At the ML-r2SCAN meta-GGA level, AgTi₃S₆ (space group R3̄) shows a bulk modulus K of 52 GPa. At the ML-r2SCAN+rVV10 level, Ce₄Rh₃N₇ (space group Immm) shows a bulk modulus K of 196 GPa. According to ML-r2SCAN+U, Ca₂Zn₃CdPb₂W₄O₁₉ (space group C2/c) has a bulk modulus K of 126 GPa. At the ML-r2SCAN meta-GGA level, Ba₄RhAg (space group I422) shows a bulk modulus K of 17.5 GPa. At the ML-r2SCAN meta-GGA level, SrCu₉Zn₂ (space group I4₁/amd) shows a bulk modulus K of 110 GPa. At the ML-r2SCAN meta-GGA level, RaTa₂O₆ (space group P4̄2m) shows a bulk modulus K of 151 GPa. At the ML-r2SCAN meta-GGA level, Cr₁₀Ge₃Mo₃ (space group Pm3̄n) shows a bulk modulus K of 155 GPa. According to ML-r2SCAN meta-GGA, BaRhPdAl₅ (space group Imm2) has a bulk modulus K of 71 GPa. At the ML-DFT (PBEsol) level, CaBiO₃ (space group P2₁/c) shows a bulk modulus K of 121 GPa. According to ML-r2SCAN meta-GGA, HfZn₈ (space group I4/mmm) has a bulk modulus K of 100 GPa. At the ML-r2SCAN meta-GGA level, NaSb₄Pd₃O₁₁ (space group P1) shows a bulk modulus K of 61 GPa. At the ML-r2SCAN meta-GGA level, BeGaYO4 (space group I212121) shows a bulk modulus K of 171 GPa. According to ML-r2SCAN meta-GGA, ScAl12In10GaO36 (space group Cm) has a bulk modulus K of 183 GPa. According to ML-r2SCAN+rVV10, Rb₂BaBr₄ (space group I4̄2d) has a bulk modulus K of 20.5 GPa. At the ML-r2SCAN meta-GGA level, Ca₅Pd₂Pt (space group I4/mcm) shows a bulk modulus K of 45.2 GPa. At the ML-r2SCAN+rVV10 level, FePd₂GeSb (space group P4/nmm) shows a bulk modulus K of 125 GPa.